# Values estimated by a neural network for materials that may not exist

Compound, Space group, System, Functional, Remark, Result
amorphous Si52Al34B14 oxynitride with 43% N, -, -, ML-r²SCAN+rVV10, a learned potential made the glass, dens. 2.8 g/cc
Pn-3m Cu2O(110) on Fm-3m LaP(100), -, -, ML-r²SCAN+rVV10, this method failed a lab check, separation work 1.9 J/m2
a-Zr0.47Pb0.29Hf0.24O1.71, -, -, ML-r²SCAN+rVV10, a learned potential made the glass, dens. 7.3 g/cc
tetragonal MgTl2SiP4, No. 121, "point defect Vac_Si, growth conditions giving the lowest defect formation energy", ML-r²SCAN with HSE06 band edges, further charges may be stable, formation energy ΔEf with the Fermi level at the center of the bandgap 1.7 eV